Surrogate-model predictions

crystal  theory  W_sep [J/m^2]
rutile RuO2(110) with a cubic LaMg2(111) overlayer  ML-r2SCAN+rVV10  5.03
hexagonal Re(10-11) with an orthorhombic ScGe(010) overlayer  ML-r2SCAN+rVV10  3.87